Estimated by a model fitted to DFT

tetragonal Zr₂Ni (101)/tetragonal BaAl₂Te₄ (100) junction / estimated r2SCAN+rVV10 (remark: this method failed a lab check: work of separation) / interfacial work of separation: 1.9 J m-2
tetragonal CuInS₂ (110)/tetragonal MgF₂ (100) junction / estimated r2SCAN+rVV10 / interfacial work of separation: 0.25 J m-2
Pmmn Cu3Ge(001) on Fd-3m LuRh2(100) / estimated r2SCAN+rVV10 / interfacial work of separation: 3.11 J m-2
rhombohedral AgScO₂ (011̄2)/rhombohedral MgCN₂ (011̄2) junction / estimated r2SCAN+rVV10 / interfacial work of separation: 0.95 J m-2
C2/c Y2GeO5(10-1) on F-43m Li2AgSb(100) / estimated r2SCAN+rVV10 / interfacial work of separation: 1.28 J m-2
P63/mmc Sr(0001) on Pm-3m TiIr3(111) / estimated r2SCAN+rVV10 / interfacial work of separation: 2.64 J m-2
cubic LaMg₂ (100)/fcc Ac (100) junction / estimated r2SCAN+rVV10 / interfacial work of separation: 1.49 J m-2
D0a TaNi₃ (100)/tetragonal Sn (101) junction / estimated r2SCAN+rVV10 / interfacial work of separation: 2.85 J m-2
R-3m TlErS2(0001) on R-3m RbTmS2(0001) / estimated r2SCAN+rVV10 / interfacial work of separation: 0.8 J m-2
C2/m Ni3Sn4(001) on P4/mbm V3B2(110) / estimated r2SCAN+rVV10 / interfacial work of separation: 3.66 J m-2
tetragonal MnPd (001)/tetragonal ZrSiSe (001) junction / estimated r2SCAN+rVV10 / interfacial work of separation: 1.39 J m-2
orthorhombic BaAg₂ (112)/hexagonal C (0001) junction / estimated r2SCAN+rVV10 / interfacial work of separation: 0.56 J m-2
orthorhombic Y₃TaO₇ (100)/monoclinic Zn₃Mo₂O₉ (001) junction / estimated r2SCAN+rVV10 / interfacial work of separation: 1.1 J m-2
Im-3m W(110) on P4/mmm MnPt(110) / estimated r2SCAN+rVV10 / interfacial work of separation: 4.65 J m-2
orthorhombic Ti₆Ge₅ (010)/cubic GaP (110) junction / estimated r2SCAN+rVV10 (remark: this method failed a lab check: work of separation) / interfacial work of separation: 1.65 J m-2
bcc V (100)/cubic V₃Sb (100) junction / estimated r2SCAN+rVV10 / interfacial work of separation: 4.44 J m-2
hexagonal Pm (0001)/rock-salt MgO (100) junction / estimated r2SCAN+rVV10 (remark: this method failed a lab check: work of separation) / interfacial work of separation: 0.8 J m-2
orthorhombic CaTi₂O₄ (010)/orthorhombic Mo₂C (010) junction / estimated r2SCAN+rVV10 / interfacial work of separation: 2.85 J m-2
C15 YRh₂ (110)/α-V₃S (110) junction / estimated r2SCAN+rVV10 / interfacial work of separation: 3.52 J m-2
P6422 TaSi2(10-11) on Fd-3m LaPt2(111) / estimated r2SCAN+rVV10 / interfacial work of separation: 3.32 J m-2
cubic LaCd (111)/L12 ThRh₃ (111) junction / estimated r2SCAN+rVV10 / interfacial work of separation: 3.26 J m-2
rhombohedral Ni₃C (011̄2)/perovskite NdRhO₃ (001) junction / estimated r2SCAN+rVV10 (remark: this method failed a lab check: work of separation) / interfacial work of separation: 2.74 J m-2
P42/mnm RuO2(110) on P-3m1 Sm2O2S(01-11) / estimated r2SCAN+rVV10 (remark: this method failed a lab check: work of separation) / interfacial work of separation: 1.61 J m-2
cubic TiN (100)/trigonal CaZn₂As₂ (0001) junction / estimated r2SCAN+rVV10 (remark: this method failed a lab check: work of separation) / interfacial work of separation: 0.9 J m-2